Formula, Space group, System, Functional, Remark, Result
strontium aluminate, P21, "praseodymium atom occupying a strontium lattice site, under the most favorable growth conditions for the defect", ML-r²SCAN with HSE06 band edges, further charges may be stable, formation energy for EF in the middle of the band gap -1.1 eV
Ag2BeSiS4, I-4, interstitial cadmium atom, "an ML model of the study of a defect (r²SCAN, against HSE06's band edges)", further charges may be stable, mid-gap defect formation energy in the most favourable chemical-potential limit 3.7 eV